# Output of a DFT surrogate for possibly hypothetical materials (not simulated directly)

We ran ML-r2SCAN with HSE06 band edges on Si on the Al site (SiAl) in Al7GaN8 [Cm, #8] (at the defect's most favorable μ limit) (remark: further charges may be stable) and found that its E_form (EF at midgap) is -0.12 eV.
We ran ML-r2SCAN+rVV10 on AlFSe [Pnnm, #58] and found that its heat of formation is -2.18 eV/atom.
When H at an interstitial site (H_i) in S3Sb8Se9 [P-1, #2] is calculated with an ML model of the study of a defect (r2SCAN+rVV10, against HSE06's band edges) (remark: further charges may be stable), the E_form (mid-gap Fermi level, growth conditions favoring the defect) is 0.92 eV.
When Rh(111) on Si-ended RuSi(111) (caesium chloride structure) is calculated with ML-r2SCAN+rVV10 (remark: this method failed a lab check), the work of separation W_sep is 4.14 J m-2.
We ran ML-r²SCAN on Mg3PdSn [Pmma, #51] and found that its Drude plasma energy ħΩ_p is 5.72 eV.
When an Os(0001) contact to HfS2 monolayer is calculated with ML-r2SCAN+rVV10, the energy per unit area to separate the interface into unrelaxed slabs is 1.40 J m-2.
We ran ML-HSE06+SOC on the junction between In0.5625Ga0.4375As0.9375P0.0625 and AlAs grown on InP(001) (remark: this method failed a lab check) and found that its CBO (second layer relative to the first layer) is 0.61 eV.
When Hg3Zn5Se8 [Pm] is calculated with ML-r2SCAN and r2SCAN+rVV10, the ε_inf is 7.92.
When amorphous La52As48 oxynitride with 35% N is calculated with ML-r²SCAN (remark: a learned potential made the glass), the predicted Eg (with band tails) is 2.74 eV.
When Cu2Hf14O43W7 [P1, #1] is calculated with ML-r2SCAN+U, the predicted electronic band gap is 1.16 eV.
When BGa7Si4Te20 [I4/mmm, #139] is calculated with ML-r2SCAN+rVV10, the electron effective mass is 0.55 m₀.
We ran ML-r²SCAN on LuMgO6SnY [P21, #4] and found that its heat of formation is -3.11 eV/atom.
When the junction between SrHfO3 and La0.5Bi0.5InO3 grown on K0.5Ag0.5Ta0.5Nb0.5O3(001) is calculated with an ML model of a dielectric-dependent hybrid+SOC (remark: this method failed a lab check), the VBO (first layer relative to the second layer) is -1.23 eV.
When copper containing dissolved oxygen at 500 kelvin is calculated with ML-r²SCAN, the intergranular segregation free energy is -0.87 eV.
When Na on the Hg site (NaHg) in Hg2MgS3 [Imm2, #44] (at the defect's most favorable μ limit) is calculated with ML-r2SCAN+rVV10 with HSE06 band edges (remark: further charges may be stable), the E_form (EF at midgap) is 0.62 eV.
When the junction between AlSb and InGaSb (In content 43.75%) grown on Al0.5625Ga0.4375Sb(001) is calculated with ML-HSE06+SOC (remark: this method failed a lab check), the CBO (second layer relative to the first layer) is -0.63 eV.
We ran ML-HSE06+SOC on In0.375Ga0.625As/InAs0.0625P0.9375 on In0.25Al0.75As(001) (remark: this method failed a lab check) and found that its CBO (second layer relative to the first layer) is 0.21 eV.
When aluminum containing dissolved rhodium at 800 kelvin is calculated with ML-r²SCAN, the intergranular segregation free energy is -0.51 eV.
We ran ML-r2SCAN with hybrid band edges on amorphous Ta0.7Ho0.3O2.2/Si (remark: a learned potential made the glass; this method failed a lab check; 4f levels left out) and found that its conduction-band offset ΔEc (insulator relative to the semiconductor) is 0.89 eV.
We ran ML-r²SCAN on Au4CuMg [C2/m, #12] and found that its predicted electronic band gap is 0.00 eV.
We ran ML-HSE06+SOC on the junction between In0.1875Al0.8125As0.6875P0.3125 and InAlAs (In content 25%) grown on MgS(001) (remark: this method failed a lab check) and found that its VBO (first layer relative to the second layer) is -0.24 eV.
When a (100)-oriented surface of breathing pyrochlore Cr4CuInS8 (from the bulk band edges) is calculated with ML-HSE06, the valence band maximum below the vacuum level is 6.18 eV.
When amorphous Ca49Al43Nb8 oxide is calculated with ML-r2SCAN with HSE06's shift (remark: a learned potential made the glass; this method failed a lab check), the predicted optical band gap Eg from the Tauc plot is 5.00 eV.
We ran ML-r²SCAN on As2MnPd [Pmc21, #26] and found that its shear modulus is 39.2 GPa.
When Au6Fe2Mg [C2/m, #12] is calculated with ML-r²SCAN, the predicted electronic band gap is 0.00 eV.
We ran ML-r2SCAN with HSE06 band edges on Mn on the vanadium site (Mn_V) in pucherite (BiO4V) (remark: further charges may be stable) and found that its E(0/-) - E_VBM is 2.00 eV.
We ran ML-r2SCAN+U on CoFeO6Sr2 [Pna21, #33] (at a temperature of 300 K) and found that its kL (no isotope scattering) is 2.37 W/(m·K).
We ran ML-RPBE on a (221)-oriented surface of Mo3Pd [Pm-3n, #223] and found that its ΔE_O (RPBE) is -1.57 eV.
We ran ML-r²SCAN on MgIr2 [P63/mmc] and found that its room-temperature resistivity is 43.1 μΩ·cm.
When a stack with a mixed oxide of tin (75%) and technetium (25%) between amorphous SiO2 and amorphous HfO2 is calculated with ML-r²SCAN (remark: a learned potential made the glass; this method failed a lab check; the HfO2 is largely crystalline), the gate threshold voltage shift is -0.068 V.
When the (102) surface of Cu2MnGeTe4 [I-42m] is calculated with ML-r2SCAN+rVV10, the valence band maximum below the vacuum level is 5.13 eV.
When glassy 83B2O3·11.3BaO·5.7Al2O3 is calculated with ML-r2SCAN with HSE06's shift (remark: a learned potential made the glass; this method failed a lab check), the predicted optical band gap Eg from the Tauc plot is 7.42 eV.